Values estimated by a neural network (not first-principles results)

La0.5Bi0.5Al0.75Sc0.25O3/BiScO3 on BaTiO3(001) / an ML model of a dielectric-dependent hybrid with spin–orbit coupling (remark: this method failed a lab check) / barrier height for electrons going from La₀.₅Bi₀.₅Al₀.₇₅Sc₀.₂₅O₃ to BiScO₃: 0.0 eV
Sr₀.₅Pb₀.₅Zr₀.₅Sn₀.₅O₃/LaIn₀.₂₅Y₀.₇₅O₃ heterojunction on a (001) SrZrO₃ substrate / an ML model of a dielectric-dependent hybrid with spin–orbit coupling (remark: this method failed a lab check) / barrier height for electrons going from Sr₀.₅Pb₀.₅Zr₀.₅Sn₀.₅O₃ to LaIn₀.₂₅Y₀.₇₅O₃: 1.6 eV
β-Al₀.₇₅In₀.₅Ga₀.₇₅O₃/β-Ga₂O₃ heterojunction on a (2̄01) β-Al₁.₂₅In₀.₅Ga₀.₂₅O₃ substrate / an ML model of a dielectric-dependent hybrid with spin–orbit coupling (remark: this method failed a lab check) / barrier height for electrons going from β-Al₀.₇₅In₀.₅Ga₀.₇₅O₃ to β-Ga₂O₃: -0.3 eV
K₀.₅Ag₀.₅NbO₃/Ba₀.₅Ca₀.₅Hf₀.₇₅Ge₀.₂₅O₃ heterojunction on a (001) SrTiO₃ substrate / an ML model of a dielectric-dependent hybrid with spin–orbit coupling (remark: this method failed a lab check) / barrier height for electrons going from K₀.₅Ag₀.₅NbO₃ to Ba₀.₅Ca₀.₅Hf₀.₇₅Ge₀.₂₅O₃: 3.0 eV
Ba0.5Sr0.5Zr0.5Sn0.5O3/Ba0.5Pb0.5Zr0.5Hf0.5O3 on Ba0.5Pb0.5Zr0.5Hf0.5O3(001) / an ML model of a dielectric-dependent hybrid with spin–orbit coupling (remark: this method failed a lab check) / barrier height for electrons going from Ba₀.₅Sr₀.₅Zr₀.₅Sn₀.₅O₃ to Ba₀.₅Pb₀.₅Zr₀.₅Hf₀.₅O₃: -1.1 eV
β-Al₀.₇₅In₀.₂₅GaO₃/β-Al₀.₇₅In₀.₅Ga₀.₇₅O₃ heterojunction on a (2̄01) β-Al₂O₃ substrate / an ML model of a dielectric-dependent hybrid with spin–orbit coupling (remark: this method failed a lab check) / barrier height for electrons going from β-Al₀.₇₅In₀.₂₅GaO₃ to β-Al₀.₇₅In₀.₅Ga₀.₇₅O₃: -0.4 eV
β-Al1.5In0.25Ga0.25O3/β-Al0.75Ga1.25O3 on β-Al0.5Ga1.5O3(−201) / an ML model of a dielectric-dependent hybrid with spin–orbit coupling (remark: this method failed a lab check) / barrier height for electrons going from β-Al₁.₅In₀.₂₅Ga₀.₂₅O₃ to β-Al₀.₇₅Ga₁.₂₅O₃: -0.4 eV
Sr₀.₅Pb₀.₅Zr₀.₅Hf₀.₅O₃/CaZr₀.₇₅Sn₀.₂₅O₃ heterojunction on a (001) CaHf₀.₂₅Ti₀.₇₅O₃ substrate / an ML model of a dielectric-dependent hybrid with spin–orbit coupling (remark: this method failed a lab check) / barrier height for electrons going from Sr₀.₅Pb₀.₅Zr₀.₅Hf₀.₅O₃ to CaZr₀.₇₅Sn₀.₂₅O₃: 1.3 eV
SrSn0.25Ti0.75O3/PbTiO3 on GdScO3(001) / an ML model of a dielectric-dependent hybrid with spin–orbit coupling (remark: this method failed a lab check) / barrier height for electrons going from SrSn₀.₂₅Ti₀.₇₅O₃ to PbTiO₃: -0.2 eV
KNbO₃/PbHfO₃ heterojunction on a (001) LSAT substrate / an ML model of a dielectric-dependent hybrid with spin–orbit coupling (remark: this method failed a lab check) / barrier height for electrons going from KNbO₃ to PbHfO₃: 1.0 eV
β-Al₀.₂₅In₀.₂₅Ga₁.₅O₃/β-Al₁.₂₅In₀.₅Ga₀.₂₅O₃ heterojunction on a (010) β-Al₀.₅Ga₁.₅O₃ substrate / an ML model of a dielectric-dependent hybrid with spin–orbit coupling (remark: this method failed a lab check) / barrier height for electrons going from β-Al₀.₂₅In₀.₂₅Ga₁.₅O₃ to β-Al₁.₂₅In₀.₅Ga₀.₂₅O₃: 0.4 eV
KTaO₃/LaLuO₃ heterojunction on a (001) BaHf₀.₂₅Ti₀.₇₅O₃ substrate / an ML model of a dielectric-dependent hybrid with spin–orbit coupling (remark: this method failed a lab check) / barrier height for electrons going from KTaO₃ to LaLuO₃: 3.3 eV
PbHfO3/PbGeO3 on PrScO3(001) / an ML model of a dielectric-dependent hybrid with spin–orbit coupling (remark: this method failed a lab check) / barrier height for electrons going from PbHfO₃ to PbGeO₃: -2.4 eV
Sr₀.₅Ca₀.₅TiO₃/BaTiO₃ heterojunction on a (001) LaInO₃ substrate / an ML model of a dielectric-dependent hybrid with spin–orbit coupling (remark: this method failed a lab check) / barrier height for electrons going from Sr₀.₅Ca₀.₅TiO₃ to BaTiO₃: -0.3 eV
LaAl₀.₅Lu₀.₅O₃/AgNbO₃ heterojunction on a (001) BiGa₀.₇₅Sc₀.₂₅O₃ substrate / an ML model of a dielectric-dependent hybrid with spin–orbit coupling (remark: this method failed a lab check) / barrier height for electrons going from LaAl₀.₅Lu₀.₅O₃ to AgNbO₃: -3.8 eV
LaGa₀.₇₅Lu₀.₂₅O₃/PbSnO₃ heterojunction on a (001) SrZrO₃ substrate / an ML model of a dielectric-dependent hybrid with spin–orbit coupling (remark: this method failed a lab check) / barrier height for electrons going from LaGa₀.₇₅Lu₀.₂₅O₃ to PbSnO₃: -2.4 eV
Sr₀.₅Pb₀.₅Sn₀.₇₅Ti₀.₂₅O₃/La₀.₅Bi₀.₅Sc₀.₅In₀.₅O₃ heterojunction on a (001) CaHf₀.₂₅Ti₀.₇₅O₃ substrate / an ML model of a dielectric-dependent hybrid with spin–orbit coupling (remark: this method failed a lab check) / barrier height for electrons going from Sr₀.₅Pb₀.₅Sn₀.₇₅Ti₀.₂₅O₃ to La₀.₅Bi₀.₅Sc₀.₅In₀.₅O₃: 0.2 eV
Y0.5Bi0.5ScO3/Ba0.5Pb0.5Zr0.75Hf0.25O3 on PbZrO3(001) / an ML model of a dielectric-dependent hybrid with spin–orbit coupling (remark: this method failed a lab check) / barrier height for electrons going from Y₀.₅Bi₀.₅ScO₃ to Ba₀.₅Pb₀.₅Zr₀.₇₅Hf₀.₂₅O₃: 0.0 eV
β-Al₀.₅Ga₁.₅O₃/β-Al₀.₅In₀.₂₅Ga₁.₂₅O₃ heterojunction on a (001) β-Al₁.₂₅In₀.₂₅Ga₀.₅O₃ substrate / an ML model of a dielectric-dependent hybrid with spin–orbit coupling (remark: this method failed a lab check) / barrier height for electrons going from β-Al₀.₅Ga₁.₅O₃ to β-Al₀.₅In₀.₂₅Ga₁.₂₅O₃: -0.2 eV
PbSnO₃/KNb₀.₇₅Sb₀.₂₅O₃ heterojunction on a (001) SrSnO₃ substrate / an ML model of a dielectric-dependent hybrid with spin–orbit coupling (remark: this method failed a lab check) / barrier height for electrons going from PbSnO₃ to KNb₀.₇₅Sb₀.₂₅O₃: -0.6 eV
BaSn₀.₂₅Ti₀.₇₅O₃/Ba₀.₅Pb₀.₅ZrO₃ heterojunction on a (001) KTaO₃ substrate / an ML model of a dielectric-dependent hybrid with spin–orbit coupling (remark: this method failed a lab check) / barrier height for electrons going from BaSn₀.₂₅Ti₀.₇₅O₃ to Ba₀.₅Pb₀.₅ZrO₃: 1.2 eV
LaGaO3/Ba0.5Sr0.5Hf0.25Ti0.75O3 on KNbO3(001) / an ML model of a dielectric-dependent hybrid with spin–orbit coupling (remark: this method failed a lab check) / barrier height for electrons going from LaGaO₃ to Ba₀.₅Sr₀.₅Hf₀.₂₅Ti₀.₇₅O₃: -1.9 eV
β-Al₀.₇₅In₀.₅Ga₀.₇₅O₃/β-Al₀.₅Ga₁.₅O₃ heterojunction on a (2̄01) β-Al₀.₅In₀.₂₅Ga₁.₂₅O₃ substrate / an ML model of a dielectric-dependent hybrid with spin–orbit coupling (remark: this method failed a lab check) / barrier height for electrons going from β-Al₀.₇₅In₀.₅Ga₀.₇₅O₃ to β-Al₀.₅Ga₁.₅O₃: 0.1 eV
β-Al₁.₂₅In₀.₅Ga₀.₂₅O₃/β-Al₀.₅In₀.₂₅Ga₁.₂₅O₃ heterojunction on a (001) β-In₀.₂₅Ga₁.₇₅O₃ substrate / an ML model of a dielectric-dependent hybrid with spin–orbit coupling (remark: this method failed a lab check) / barrier height for electrons going from β-Al₁.₂₅In₀.₅Ga₀.₂₅O₃ to β-Al₀.₅In₀.₂₅Ga₁.₂₅O₃: -0.3 eV